A fitted model's guesses for real and hypothetical materials (not calculations).

Crystal  Space group  System  Functional  Valence band maximum below the vacuum level [eV]
K2Ni(SeO4)2·6H2O  P21/c  (100) surface, from the bulk band edges  ML-r2SCAN+U  6.82
orthorhombic Bi$_{3}$InO$_{6}$  Cmc2$_{1}$, no. 36  (010)-oriented surface, from the bulk band edges  ML-hybrid DFT (HSE06)  6.56